According to ML-DFT (r2SCAN), amorphous Sb16Se48Hf31S5 (remark: a learned potential made the glass) has a static dielectric constant of 22.

At the ML-DFT (r2SCAN) level, amorphous Ge18Ag11Se57Te14 (remark: a learned potential made the glass) shows a static dielectric constant of 15.